Provenance: each value below was estimated by a machine-learned model emulating the named method, and none was calculated or measured. Some random noise has been added.

For the 1NN complex of W on the Si sublattice with the vanadium interstitial in SiGe (F-43m), ML-HSE06 gives the neutral-pair binding energy as about 2.1 eV.
Here the total complex binding energy (summed formation energies of the neutral constituents minus that of the neutral cluster) for a vacancy decorated with two C and one Be on adjacent substitutional sites in silicon is given by ML-HSE06 as 2.3 eV.
Entry for SiGe (F-43m) with interstitial Ru sitting right next to As on the Si sublattice (remark: all defects neutral): ML-HSE06 pairwise binding energy = 0.4 eV.
For the neutral-pair binding energy (positive when the pair is more stable than its separate neutral parts) of an interstitial F atom paired with a single Cl interstitial at nearest-neighbour distance in Si, ML-HSE06 yields 0.2 eV.
Turning to the first-neighbour pair formed by an interstitial W atom and one W atom in place of a host Si atom in Si, the ML-HSE06 binding energy (drop in energy from two distant neutral defects to one neutral pair) amounts to about 2.3 eV.
